Formula  Space group  Case  Method  Remark  Result
Mg16Sn7Ge8SiSb32  I-4  -  ML-r2SCANh  -  estimated Eg 1.2 eV
Ba5Ti4Pb2O17  P6/mmm  -  ML-r2SCAN  -  high-frequency dielectric constant 5.4
C2/c Bi2Se3O10(100) on Pnnm RuSb2(110)  -  -  ML-r2SCAN+rVV10 with HSE06 band edges  -  Ev(Bi2Se3O10) - Ev(RuSb2) -3.0 eV
AgNbO3/Ba0.5Sr0.5TiO3 on Y0.5Bi0.5ScO3(001)  -  -  an ML model of a dielectric-dependent hybrid + SOC  this method failed a lab check  Ec(Ba0.5Sr0.5TiO3) - Ec(AgNbO3) 0.5 eV
YGaO3  Pnma  Ga_{i} center  ML-r2SCAN with HSE06 band edges  further charges may be stable  acceptor ionization energy (0/1-) 5.2 eV
cubic Mo3Si(100) with a cubic CsF(110) overlayer  -  -  ML-r2SCAN+rVV10  this method failed a lab check  separation work 1.0 J m-2
Rb2GeAs2  Ibam  -  ML-r2SCAN and r2SCAN+rVV10  -  static k value 10
Hf2S7  P21/m  -  ML-r2SCAN+D4  -  formation energy -1.2 eV/atom
two-layer Ta2Pd3Te5 slab  -  -  ML-r2SCAN+rVV10  this method failed a lab check  interfacial work of separation 0.35 J m-2
CaSO4  I41/a  -  ML-r2SCAN, quasi-harmonic to first order  -  αV/3 at 300 K (r2SCAN) 14 ×10⁻⁶ K⁻¹
monolayer BiOCl on TiSe2  -  -  ML-r2SCAN+rVV10 with HSE06 band edges  this method failed a lab check  electron Schottky barrier 0.8 eV
monolayer HfSe2 on a VTe2 electrode  -  -  ML-r2SCAN+rVV10  -  work of separation without relaxation 0.3 J m-2
Ru11TcO48  P1  temp. 300 K  ML-r2SCAN+rVV10  -  isotopically pure κph 1.1 W/m-K
BaSr8GaAuN3  P3  -  ML-r2SCAN+rVV10  -  formation energy -0.6 eV/atom
amorphous Si60La20Ti20 oxide  -  -  ML-r2SCAN+rVV10  a learned potential made the glass  elastic modulus 73 GPa
amorphous SiO2/HfO2 with a mixed-oxide dipole layer (50% In, 50% U)  -  -  ML-r2SCAN  a learned potential made the glass; this method failed a lab check; the HfO2 is largely crystalline  ΔVT -0.13 V